A fitted model's guesses for materials that may not exist (not calculations)

[ML-DFT-r2SCAN] Ga4Ag in R-3m: interband contribution to ε2 at 5 eV = 2.24
[ML-DFT-r2SCAN] BaCu3Ni5Pt12 in I4/mmm: interband contribution to ε2 at 5 eV = 5.34
[ML-DFT-r2SCAN] SrV7CrFe2Pt in R3m: interband contribution to ε2 at 5 eV = 8.35
[ML-DFT-r2SCAN] Zr2Sc10Zn3Pd9 in R3m: interband contribution to ε2 at 5 eV = 9.3